Task: estimate the ML-HSE06+SOC result for the Si/Hg0.5Zn0.5S0.75Se0.25 heterojunction, coherently strained to (001)-oriented Si0.75Ge0.25 (remark: this method failed a lab check).
Answer: valence band offset (Si relative to Hg0.5Zn0.5S0.75Se0.25) 0.43 eV

Task: estimate the ML-r2SCAN meta-GGA result for Cr3CuAgAsS4O4 (R-3m).
Answer: estimated energy gap 0.00 eV

Task: estimate the ML-r2SCAN+rVV10 result for CsHSe (Amm2, orthorhombic).
Answer: estimated energy gap 2.18 eV

Q: What does ML-r2SCAN+rVV10 give for V_P^× in ordered In0.75Al0.25P (I-42m, tetragonal) (P-rich)?
A: The formation enthalpy is 3.37 eV.

Task: estimate the ML-r2SCAN+rVV10 with HSE06 band edges result for polar orthorhombic ZrO2(210) deposited on cubic ZnS(110).
Answer: valence band offset (ZrO2 relative to ZnS) -1.91 eV

Q: What does ML-r2SCAN meta-GGA give for the (111) surface of Ti2NbFe3 (P4/mmm)?
A: The surface energy is 2.52 J/m^2.

Q: What does an ML model of a learned potential give for glassy Si0.06As0.24Te0.61Se0.09?
A: The ρ_mass is 5.16 g cm⁻³.

Task: estimate the ML-DFT (PBEsol) result for TlSnO (P4/nmm, tetragonal).
Answer: resistivity ρ at 300 K 33.3 μΩ cm

Q: What does an ML model of a learned potential give for glassy Ge0.06Si0.09As0.26S0.59?
A: The ρ_mass is 2.57 g cm⁻³.

Q: What does ML-HSE06 hybrid DFT give for YMnW2O8 (P1, triclinic)?
A: The optical dielectric constant is 4.54.

Q: What does ML-r2SCAN with HSE06's shift give for melt-quenched amorphous Ta0.71Ge0.17Sb0.12 (remark: a learned potential made the glass; this method failed a lab check)?
A: The estimated Tauc bandgap Eg is 2.66 eV.

Q: What does ML-r2SCAN+rVV10 with HSE06 band edges give for I41md TaP(001) on P21/m V2O5(001) (remark: this method failed a lab check)?
A: The n-type Schottky barrier height is 0.22 eV.